Estimated by a model fitted to DFT

ML-predicted r2SCAN+rVV10 gives the Zr-terminated SrZrO₃(010)–Ni(001) interface (remark: this method failed a lab check: a work of adhesion's change between two substrates) a work of separation of 1.75 J/m².